Neural-network predictions for real and hypothetical materials (not first-principles results)

Q: What does ML-r2SCAN with HSE06's shift give for amorphous B47Al36Ge17 oxide (remark: a learned potential made the glass; this method failed a lab check)?
A: The predicted Tauc gap is 5.60 eV.